ML-r2SCAN+rVV10 predicts that Li2SnICl8 (#2) has an effective mass of a hole (m*h) of 7.3 m0.
an ML model of a dielectric-dependent hybrid + spin-orbit coupling gives BaZr0.25Ti0.75O3/K0.5Na0.5TaO3 on SrZrO3(001) (remark: this method failed a lab check) a conduction band offset ΔEc (positive if lower in BaZr0.25Ti0.75O3) of 0.22 eV.
ML-r²SCAN predicts that MgBeSe2 (#122) (temperature: 300) has an average LTC at 300 K excluding isotope scattering, from r2SCAN Boltzmann transport calculations of 22.0 W m-1 K-1.
ML-r2SCAN with HSE06's shift predicts that Al2O3-Ta2O5 glass (39 mol% Ta2O5, balance Al2O3) (remark: a learned potential made the glass; this method failed a lab check) has a predicted optical gap E_opt from Tauc extrapolation of 4.94 eV.
ML-r²SCAN predicts that Fe54Si31B15 glass (remark: a learned potential made the glass) has a density ρ of 6.21 g cm⁻³.
ML-r²SCAN gives AlZr3Si2Se3 (P21/m) a free-carrier plasma frequency of 2.77 eV.
ML-r²SCAN predicts that the (111) surface plane of Li2ZnGe (#225) has a γ_surf of 0.57 J m⁻².
ML-r2SCAN+U and HSE06 predicts that RbNiI3 (P63/mmc) has a static dielectric constant of 9.6.